Learned estimates of DFT results for known or invented materials (not calculations).

## GdO4Ta (P2/c), Gd-on-Ta antisite defect (GdTa), in the growth that favours it most
ML-r²SCAN with HSE06 band edges results
remark: further charges may be stable
formation energy (E_F = E_g/2): 0.46 eV

## AlGaO4Zn (Imma), As atom occupying a Zn lattice site (AsZn)
an ML model of the study of a defect (r²SCAN, against HSE06's band edges) results
remark: further charges may be stable
defect formation energy for a midgap Fermi level, minimized over the allowed atomic chemical potentials: 0.83 eV

## GeNb2O6 (C2/c), Ag atom occupying a Ge lattice site (AgGe)
an ML model of the study of a defect (r²SCAN, against HSE06's band edges) results
remark: further charges may be stable
defect formation energy for a midgap Fermi level, minimized over the allowed atomic chemical potentials: 1.40 eV

## Ba2S4Ti (P2_1/m), F atom occupying a S lattice site (FS), in the growth that favours it most
ML-r²SCAN+rVV10 with HSE06 band edges results
remark: further charges may be stable
formation energy (E_F = E_g/2): 0.88 eV

## AsPSiZn (Cc), C atom occupying a P lattice site (CP), in the growth that favours it most
ML-r²SCAN with HSE06 band edges results
remark: further charges may be stable
formation energy (E_F = E_g/2): 1.52 eV

## CuS7SnTb3 (P6_3), Ti atom occupying a Sn lattice site (TiSn), in the growth that favours it most
ML-r²SCAN with HSE06 band edges results
remark: further charges may be stable
formation energy (E_F = E_g/2): 0.86 eV

## AlBe3Co3O9Sc (P-31m), P atom occupying an Al lattice site (PAl), in the growth that favours it most
ML-r²SCAN with HSE06 band edges results
remark: further charges may be stable
formation energy (E_F = E_g/2): 2.37 eV

## ordered BeSn0.5Si0.5As2 (I-4), Sb atom occupying a Sn lattice site (SbSn)
an ML model of the study of a defect (r²SCAN, against HSE06's band edges) results
remark: further charges may be stable
defect formation energy for a midgap Fermi level, minimized over the allowed atomic chemical potentials: 0.77 eV

## GaAsO4 (P3121), interstitial Ga, in the growth that favours it most
ML-r²SCAN with HSE06 band edges results
remark: further charges may be stable
formation energy (E_F = E_g/2): 2.73 eV

## ordered In0.25Al0.75As (P-43m), Co atom occupying an Al lattice site (CoAl)
an ML model of the study of a defect (r²SCAN, against HSE06's band edges) results
remark: further charges may be stable
defect formation energy for a midgap Fermi level, minimized over the allowed atomic chemical potentials: 1.10 eV

## O6TiZr2 (I4mm), Ni atom occupying a Zr lattice site (NiZr), in the growth that favours it most
ML-r²SCAN with HSE06 band edges results
remark: further charges may be stable
formation energy (E_F = E_g/2): 1.14 eV

## Bi2La4O9 (P1), N atom occupying an O lattice site (NO)
an ML model of the study of a defect (r²SCAN, against HSE06's band edges) results
remark: further charges may be stable
defect formation energy for a midgap Fermi level, minimized over the allowed atomic chemical potentials: 3.08 eV

## S2W (R3m), N atom occupying a S lattice site (NS), in the growth that favours it most
ML-r²SCAN+rVV10 with HSE06 band edges results
remark: further charges may be stable
formation energy (E_F = E_g/2): 0.77 eV

## ordered CdSe0.8S0.2 (P3m1), F atom occupying a S lattice site (FS)
an ML model of the study of a defect (r²SCAN+rVV10, against HSE06's band edges) results
remark: further charges may be stable
defect formation energy for a midgap Fermi level, minimized over the allowed atomic chemical potentials: 0.58 eV

## As2Sr (P2_1/c), C atom occupying an As lattice site (CAs), in the growth that favours it most
ML-r²SCAN+rVV10 with HSE06 band edges results
remark: further charges may be stable
formation energy (E_F = E_g/2): 2.94 eV

## ordered BaHf0.5Zr0.5N2 (I-4), N monovacancy (VN), in the growth that favours it most
ML-r²SCAN with HSE06 band edges results
remark: further charges may be stable
formation energy (E_F = E_g/2): 0.44 eV